Surrogate-model predictions for possibly hypothetical materials (not simulated directly)

| compound | method | remark | electron barrier [eV] |
|---|---|---|---|
| YIn–germanium(111) interface | ML-r2SCAN with HSE06 band edges | this method failed a lab check | 0.4 |